# Output of a DFT surrogate (not simulated directly)

an ML model of the study of a defect (r2SCAN, against HSE06's band edges) predicts that O on the P site in BeMgP$_{4}$Si$_{2}$ in I$\bar{4}$, No. 82 (remark: further charges may be stable) has an energy of formation of the defect with the Fermi energy at the gap centre, in the growth limit that favours it of 2.39 eV.
ML-r2SCAN+rVV10 with HSE06 band edges predicts that an Al-on-Ga antisite defect in AlAs$_{4}$Ga$_{3}$ in P$\bar{4}$3m, No. 215 (in the growth that favours it most) (remark: further charges may be stable) has a formation energy with the Fermi level at midgap of -0.03 eV.
ML-r2SCAN with HSE06 band edges predicts that Mg on the Al site in AlInP$_{2}$ in P$\bar{4}$m2, No. 115 (in the growth that favours it most) (remark: further charges may be stable) has a formation energy with the Fermi level at midgap of 0.27 eV.
ML-r2SCAN with HSE06 band edges gives F on the S site in arsenopyrite (iron arsenide sulfide) (in the growth that favours it most) (remark: further charges may be stable) a formation energy with the Fermi level at midgap of 2.36 eV.
ML-r2SCAN with HSE06 band edges gives C on O's site in InSiO3 in P-31m (in the growth that favours it most) (remark: further charges may be stable) a formation energy with the Fermi level at midgap of 5.49 eV.
ML-r2SCAN with HSE06 band edges predicts that Mn on Mg's site in CaMgSbF in P4/nmm (in the growth that favours it most) (remark: further charges may be stable) has a formation energy with the Fermi level at midgap of -0.01 eV.
ML-r2SCAN with HSE06 band edges gives Hf on the Zn site in CdGe$_{2}$P$_{4}$Zn in I$\bar{4}$, No. 82 (in the growth that favours it most) (remark: further charges may be stable) a formation energy with the Fermi level at midgap of 2.42 eV.
an ML model of the study of a defect (r2SCAN, against HSE06's band edges) predicts that Fe on the Co site in Co$_{2}$Sb$_{2}$ScTa in I$\bar{4}$2d, No. 122 (remark: further charges may be stable) has an energy of formation of the defect with the Fermi energy at the gap centre, in the growth limit that favours it of 0.64 eV.
ML-r2SCAN with HSE06 band edges predicts that Li on the Sr site in O$_{6}$RhSr$_{4}$ in R$\bar{3}$c, No. 167 (in the growth that favours it most) (remark: further charges may be stable) has a formation energy with the Fermi level at midgap of 0.84 eV.
an ML model of the study of a defect (r2SCAN+rVV10, against HSE06's band edges) predicts that Br in an interstitial position in skutterudite iridium triantimonide (remark: further charges may be stable) has an energy of formation of the defect with the Fermi energy at the gap centre, in the growth limit that favours it of 2.04 eV.
an ML model of the study of a defect (r2SCAN, against HSE06's band edges) predicts that N on O's site in Sc7IrMo12O48 in P1 (remark: further charges may be stable) has an energy of formation of the defect with the Fermi energy at the gap centre, in the growth limit that favours it of 3.63 eV.
ML-r2SCAN with HSE06 band edges predicts that the Li vacancy in AcLi$_{3}$S$_{6}$Y$_{2}$ in C2/m, No. 12 (in the growth that favours it most) (remark: further charges may be stable) has a formation energy with the Fermi level at midgap of 0.39 eV.
ML-r2SCAN with HSE06 band edges predicts that Al on Mg's site in MgGa2SiAs4 in I-42m (in the growth that favours it most) (remark: further charges may be stable) has a formation energy with the Fermi level at midgap of 0.14 eV.
ML-r2SCAN with HSE06 band edges predicts that interstitial Re in LiBa2ReN4 in P21/m (in the growth that favours it most) (remark: further charges may be stable) has a formation energy with the Fermi level at midgap of 4.69 eV.
ML-r2SCAN+rVV10 with HSE06 band edges predicts that a Cs-on-Hf antisite defect in BaCs$_{4}$Hf$_{2}$S$_{10}$Sb$_{2}$ in P6$_{3}$mc, No. 186 (in the growth that favours it most) (remark: further charges may be stable) has a formation energy with the Fermi level at midgap of 2.19 eV.
ML-r2SCAN with HSE06 band edges gives H in an interstitial position in indium sulphide (In$_{2}$S$_{3}$) in Pnna, No. 52 (in the growth that favours it most) (remark: further charges may be stable) a formation energy with the Fermi level at midgap of 0.35 eV.